Please note that all values here are machine-learned estimates of the indicated method's results, not actual calculations or measurements. Some random noise has been added.

If ML-DFT-r2SCAN is used for interstitial vanadium at an interface site in the YPt2 (relaxed from COD 2310882)/Si(001) stack (remark: an idealized interface), the resulting interface segregation energy is -0.9 eV.
For the minimum segregation energy (interface minus semiconductor interior, at the most favourable site) for the amorphous SiO2/SiGe3(001) interface with a single Ni interstitial (remark: an idealized interface; a learned potential made the glass), the ML-DFT-r2SCAN value is -0.3 eV.
Entry for V_Si-Pd_i in zirconium orthosilicate (I41/amd, no. 141): ML-DFT-HSE06 association energy (isolated defects minus complex) for neutral defects = about 9.4 eV.
With ML-DFT-HSE06, the binding energy (energy cost of separating the pair) for neutral pair from neutral constituents for V_O-Pd_i in magnesia is 5.77 eV.
For a system consisting of one Mo atom in an interstitial position at the interface between Sb and Si(110) (remark: an idealized interface), the ML-DFT-r2SCAN interfacial dopant segregation energy is -0.7 eV.
Note that the ML-DFT-r2SCAN interface segregation energy for Ga on the Si sublattice at the buried interface of TiGe2-covered SiGe(001) (remark: an idealized interface) is 0.0 eV.
The ML-DFT-HSE06 value of the pairing energy (positive = bound) for neutral pair from neutral constituents for the Cr(Si)–N(i) pair in zinc blende SiGe (ordered arrangement of the alloy atoms) is 2.1 eV.
The ML-DFT-HSE06 prediction for the attachment energy (one extra neutral interstitial joining a neutral cluster, positive if bound) of a single InV defect in diamond-cubic Ge (Fd$\bar{3}$m) with interstitial Ti attached is about 2.4 eV.
ML-DFT-HSE06 predicts the interstitial binding energy (relative to the existing neutral cluster and a distant neutral interstitial, positive if bound) for one Pd atom in an interstitial position trapped by a vacancy whose nearest neighbours include two N in silicon (Si) to be 2.5 eV.
The ML-DFT-r2SCAN value of the dopant segregation energy for the B_i defect sitting between the ZrMo2 film and the SiGe(110) surface (remark: an idealized interface) is -3.3 eV.
The ML-DFT-HSE06 prediction for the binding energy of the nearest-neighbour configuration of a single Cr adatom and an adsorbed vanadium atom in monolayer WSe2 (remark: all defects neutral) is about 2.34 eV.
The short answer is that the ML-DFT-r2SCAN film-substrate work of separation (including relaxation, with the impurity remaining on the surface where it is more stable) for an interface holding F at 0.55 monolayer coverage between Rh(111) and baddeleyite-structured ZrO2(-111) (remark: not checked against measurements) is 1.35 J/m2.
For an interface between Pt and Ge(001) containing a substitutional Be atom (remark: an idealized interface), the interface segregation energy at the ML-DFT-r2SCAN level of theory is about -0.9 eV.
The value we adopt for the ML-DFT-HSE06 complex binding energy (neutral defects, positive = bound) of the complex formed by the vanadium interstitial and an antimony-on-germanium substitution in tetragonal GeO<sub>2</sub> is -0.1 eV.
[ML-DFT-HSE06] The total complex binding energy (summed formation energies of the neutral constituents minus that of the neutral cluster) for a monovacancy with two Zn and one Ga substituted in its first shell in Ge is 2.3 eV.
For NiAl(110) in contact with Ni2B(112) across an interface containing an amount of C equivalent to 0.65 ML (remark: not checked against measurements), we find the ML-DFT-r2SCAN work of separation (relaxed separated slabs minus the joined interface, per unit area, with the impurity on its preferred side) to be 1.6 J/m2.
